GaFe2Sc2(100) (No. 71) was studied in ML-DFT (r2SCAN), where its E_surf equals 1.66 J m-2.